formula, space group, theory, formation energy [eV/atom]
Zr4AsTe5, Fddd, ML-r²SCAN+rVV10, -1.1